Surrogate-model predictions

Crystal	Symmetry	System	Method	Remark	Result
4H-SiC	P63mc	Cl on C's site next to F on C's site	ML-predicted DFT-HSE06	-	pairing energy ((Cl_C–F_C)^- from Cl_C^- + F_C^0, isolated defects minus complex) 1.81 eV
theta-alumina	C2/m, #12	As_O-Si_Al pair	ML-estimated DFT-HSE06	-	pairing energy ((As_O–Si_Al)^2+ from As_O^+ + Si_Al^+, isolated defects minus complex) -0.27 eV
wurtzite beryllium oxide	-	Ca_Be-Ge_Be pair	ML-predicted DFT-HSE06	shallow levels aren't counted	ε(2+/0) − E_v 5.06 eV
monoclinic HfO2	P21/c	Ti on Hf's site next to interstitial Na	ML-estimated DFT-HSE06	shallow levels aren't counted	ε(+/0) − E_v 3.37 eV
hexagonal gallium nitride	-	In_Ga-Cu_i pair	estimated DFT-HSE06	-	pairing energy ((In_Ga–Cu_i)^+ from In_Ga^0 + Cu_i^+, isolated defects minus complex) 0.1 eV
zinc blende gallium arsenide	F-43m, #216	La_Ga-Si_As pair	ML-DFT-HSE06	-	pairing energy ((La_Ga–Si_As)^0 from La_Ga^0 + Si_As^- + h⁺, isolated defects minus complex) 0.17 eV
hexagonal lanthanum oxide	-	C_O-Mg_La pair	ML-predicted DFT-HSE06	-	pairing energy ((C_O–Mg_La)^2- from C_O^- + Mg_La^-, isolated defects minus complex) 0.1 eV
tungstenite (tungsten disulfide)	P6_3/mmc, #194	Fe_W-La_W pair	ML-predicted DFT-HSE06	-	pairing energy (Fermi energy at the valence band edge, isolated defects minus complex) 0.59 eV
monoclinic ZrO2	P21/c	Nb on Zr's site next to Ti on Zr's site	ML-predicted DFT-HSE06	shallow levels aren't counted	ε(+/0) − E_v 3.52 eV
alpha-quartz silica	-	P_Si-C_i pair	ML-estimated DFT-HSE06	-	pairing energy ((P_Si–C_i)^- from P_Si^+ + C_i^2-, isolated defects minus complex) 3.65 eV
rutile titanium dioxide	-	migration of the iron interstitial, 2+ charge state	ML-predicted DFT-r2SCAN	-	migration barrier 0.95 eV
c-silicon	-	Ag_Si-Te_Si pair	ML-DFT-HSE06	-	pairing energy ((Ag_Si–Te_Si)^0 from Ag_Si^- + Te_Si^+, isolated defects minus complex) 2.06 eV
beta-silicon nitride	-	B_Si-Fe_i pair	ML-predicted DFT-HSE06	-	pairing energy (neutral pair from neutral constituents, isolated defects minus complex) 3.71 eV
beta-gallium oxide	C2/m, #12	N_O-F_i pair	surrogate DFT-HSE06	-	pairing energy ((N_O–F_i)^2+ from N_O^2+ + F_i^0, isolated defects minus complex) 1.63 eV